# Values estimated by a neural network for real and hypothetical materials

At the ML-r²SCAN level, potassium pentafluoroaluminate (P4/mmm) shows an electron effective mass of 0.60 m_e.